Approximate values: calculated results with some random noise added.

Method: approximate HSE06 + spin-orbit coupling; property: electron barrier from the first layer into the second; structure: the Zn<sub>x</sub>Cd<sub>1−x</sub>S (x = 0.1875)/MgSe interface, pseudomorphic on InP(001); value: 1.0 eV.
Approximate DFT-r2SCAN predicts the lowest energy found relative to the nearest pair (charge +1, 4.37 Å apart) for a Zr-for-Al substitution next to a B-for-Al substitution in AlN to be 0.26 eV.
The shift of the electron barrier for Sn in a void of the film (site 1, with 2 Ti and 8 Si as neighbours) at a contact of amorphous Ti0.33Si0.67 on Si, sample 1, according to approximate HSE06 + spin-orbit coupling, is -0.2 eV.
In the case of In for Si in plane 5 (site 3, with 4 Si as neighbours) at a contact of amorphous Ti0.50Si0.50 on Si, sample 8, the shift of the electron barrier from approximate r2SCAN (VASP, unrelaxed, k points: 4, spin orbit: False) is 0.90 eV.
In approximate DFT-HSE06, the migration barrier (in all three dimensions) associated with vacancy-assisted diffusion of substitutional Ti on Zn sites in cubic ZnS (F-43m, #216, zinc-blende, charge state 0) is 1.0 eV.
At the approximate DFT-r2SCAN level, the transition level above valence band (+1/0) for the Ge vacancy next to a C-for-Si substitution in zinc-blende SiGe (alloy with ordered site occupancy) (remark: C_Si–v_Ge(+1) can rearrange into a lower defect; C_Si–v_Ge(0) can rearrange into a lower defect; at or just beyond a band edge in HSE06) is about 0.2 eV.
Our approximate r2SCAN+rVV10 estimate of the work of separation for Ag(111) on Cu<sub>2</sub>O(111) (remark: this method failed a lab check: a work of adhesion's change between two substrates) is about 0.96 J/m².
For the segregation energy from the bulk for interstitial carbon occupying a film void with no near neighbours (site 2) in model 3 of the amorphous Ti<sub>0.33</sub>Si<sub>0.67</sub>-on-silicon contact, the approximate r2SCAN (VASP, relaxed) value is about -0.6 eV.
Entry for Ba on Hf's site in monoclinic HfO2 (P21/c) (remark: the host may rearrange around Ba_Hf(+1); a lower state of Ba_Hf(+1) may be missing; the host may rearrange around Ba_Hf(0)): approximate DFT-HSE06 transition level above valence band (+1/0) = 0.2 eV.
Q: What is the approximate r2SCAN (VASP, relaxed) segregation energy from the bulk for As_Si at the a-Ti<sub>0.50</sub>Si<sub>0.50</sub>/Si contact (plane 2, site 1, 4 Si neighbours, sample 14)? A: -0.49 eV.
The approximate DFT-r2SCAN prediction for the top of the highest hop in which the guest moves of vacancy-assisted diffusion of substitutional Ge on Zr sites in cubic ZrN (Fm-3m, #225, rock-salt) is about 0.60 eV.
Going by approximate DFT-HSE06, the partition energy (inside Si0.5Ge0.5 less inside Si) for B substituting for Ge or Si at the Si<sub>0.5</sub>Ge<sub>0.5</sub>/Si(001) heterointerface (sheet concentration of 1.69×10¹⁴ atoms/cm²) (remark: the alloy is an ordered stand-in) should be about -0.18 eV.
Note that the approximate DFT-HSE06 binding energy (positive if they attract) (Fermi level at the conduction band's bottom) for F on O's site next to Ti on Ga's site in β-Ga2O3 (C2/m) is about -0.01 eV.
Note on Zr migration by the vacancy mechanism in GaSb (F-43m, zinc-blende, on Ga's site, paired with a vacancy of Ga, charge -2): top of the highest hop in which the guest moves with approximate DFT-r2SCAN is 0.96 eV.
Next is the N vacancy next to a Si-for-Al substitution in AlN, where approximate PBE0 puts the metastable transition level above valence band (-2/-3) at about 5.47 eV.
The approximate DFT-r2SCAN upper bound on the migration barrier (in all three dimensions) for F migration by the vacancy mechanism in ZnO (P63mc, wurtzite, on O's site, paired with a vacancy of O, charge +3) (remark: The guest and the vacancy have formal charges of one sign, so they may repel, and be kept together only by the definition; The lowest form's or the saddle's largest moves, in the smaller cell and then in HSE06, add up to over 0.8 Å, so HSE06's value is less sure) is about 1.54 eV.
For the hole barrier from the lower sheet into the upper for In2Se3-oct on GeI2 (remark: this method failed a lab check: barrier for holes), the approximate r2SCAN+rVV10 with HSE06 band edges value is about 0.53 eV.
